Surrogate-model predictions for possibly hypothetical materials.

When P vacancy in CdZn6Si42P6 (P-31m) is calculated with ML-r2SCAN with HSE06 band edges (remark: further charges may be stable), the transition level above valence band (+1/0) is 0.35 eV.
We ran ML-r2SCAN+rVV10 on Sb(0001) on Sr-ended SrHfO3(010) (remark: this method failed a lab check) and found that its work of separation is 0.36 J/m².
We ran ML-hybrid DFT (HSE06) on a carbon-on-selenium substitution in Cu2Al2Se3S (C2) (remark: further charges may be stable) and found that its transition level above valence band (0/-1) is 0.49 eV.
When the (023) face of GaAuPb (Cmcm) is calculated with ML-RPBE, the adsorption energy of C by RPBE is 4.13 eV.
We ran ML-r2SCAN+rVV10 on Cs5NaP2 (P63/mmc) and found that its estimated band gap is 0.25 eV.
We ran ML-r2SCAN with HSE06 band edges on a nitrogen-on-sulfur substitution in Sr2Sb2S6 (P21/c) (in the growth that favours it most) (remark: further charges may be stable) and found that its formation energy with Fermi level in mid gap is 3.16 eV.
When ScInO3 (Ibca) is calculated with ML-DFT (r2SCAN), the electronic permittivity by r2SCAN is 4.19.
When the (311) face of Ho2MnPd5Ga2 (P4/mbm) is calculated with ML-BEEF-vdW, on RPBE's structures, the adsorption energy of O by BEEF-vdW is -1.52 eV.